Provenance: each value below was estimated by a machine-learned model emulating the named method, and none was calculated or measured. Some random noise has been added.

Estimated interface segregation energy (referenced to the dopant inside the semiconductor, negative if the best interface site attracts it) for an interstitial Mn atom sitting between the CuAl (relaxed from COD 9017528) film and the Si(111) surface (remark: an idealized interface) (ML-estimated r²SCAN): about -2.49 eV.
As for the interface between Nb(110) and HfN(110) containing C at an areal density of 9.8 nm^-2 (remark: not checked against measurements), the relaxed work of separation (impurity left on the energetically preferred surface) with ML-estimated r²SCAN comes out at 2.78 J/m^2.
The ML-estimated r²SCAN prediction for the segregation energy per dopant atom of the Ru interstitial in the interfacial region of Zr2Si (relaxed from COD 2310931)/Ge(001) (remark: an idealized interface) is -3.4 eV.
In ML-estimated HSE, the binding energy (positive if they attract) (between neutral defects) associated with interstitial Co adjacent to H incorporated on the N sublattice in h-BN (P6_3/mmc) is 5.55 eV.
In the case of the chlorine-sodium pair (Cl_i–Na_i) in ZnSe, the pair binding energy (neutral pair from neutral constituents, isolated defects minus complex) from ML-estimated HSE is 2.90 eV.
Checked the ML-estimated r²SCAN segregation energy (negative when the best interface site is more stable than a site inside the semiconductor) for the As-on-Si substitution in the interfacial region of Zr2Cu (relaxed from COD 1524981)/Si(001) (remark: an idealized interface) and got about -1.1 eV.
Method: ML-estimated r²SCAN; property: solute segregation energy (energy with the dopant at its preferred interface site less that with it in the semiconductor); structure: Ga occupying one Ge site at an interface site in the Ag/Ge(001) stack (remark: an idealized interface); value: -0.4 eV.
The predicted association energy (neutral defects, positive = bound) for a complex of Al-site La and Al-site Cu in theta-Al2O3, using ML-estimated HSE, is 0.72 eV.
Within the ML-estimated r²SCAN approximation, the work of separation (relaxed separated slabs minus the joined interface, per unit area, with the impurity on its preferred side) for the interface between W(110) and HfC(001) containing O at a coverage of 0.83 ML (remark: not checked against measurements) takes the value 0.80 J/m^2.
For the interface segregation energy for alpha-FeSi2 (tetragonal) on Si(001) with the In-on-Si substitution at the interface (remark: an idealized interface), the ML-estimated r²SCAN value is -2.1 eV.
System: the W_Si–Nb_Ge pair in zinc-blende SiGe (F-43m, modeled as an ordered alloy); functional: ML-estimated HSE; binding energy (positive if they attract) (between neutral defects): 2.2 eV.
Density functional theory with ML-estimated HSE puts the complex binding energy (> 0 is attractive) for neutral defects for P on B's site next to Si on N's site in h-BN (P63/mmc) at 5.0 eV.
We consider Te on O's site next to interstitial W in theta-Al2O3 (C2/m), for which the ML-estimated HSE binding energy (neutral pair from neutral constituents, positive means attraction) is 0.0 eV.
Turning to a pair made of a H interstitial defect and an Al interstitial defect in sinoite (Si2N2O), the ML-estimated HSE E_bind (positive = bound) for neutral defects amounts to about 3.12 eV.
